Estimates, from a fitted model

# ML-estimated linear thermal expansivity [10⁻⁶/K]
CdNa2P4O12 14
CuCa2P2 15
Mn0.04Co0.96Sb2O4 10
AlNd3O6 9
Y0.778Lu0.2081Sm0.011Yb0.003VO4 (space group I4_1/amd, no. 141) 4.6
Ir2Ag2CeC 10